Estimated by a model fitted to DFT

ML-HSE06 hybrid DFT predicts that the (Zr(Hf) + S(O)) complex in polar orthorhombic HfO2 (#29) (remark: shallow levels aren't counted) has a charge-state transition level (2+/0) referenced to the VBM of 1.99 eV.